Machine-learning estimates, not calculations

{"compound": "YB12 (111) (Fm-3m) on top of ScB2 (0001) (P6/mmm)", "method": "estimated r²SCAN+rVV10", "work of separation [J/m²]": 7.32}
{"compound": "Ta2GaC (0001) (P63/mmc) on top of RhF3 (0001) (R-3c)", "method": "estimated r²SCAN+rVV10", "remark": "this method failed a lab check: work of separation", "work of separation [J/m²]": 5.04}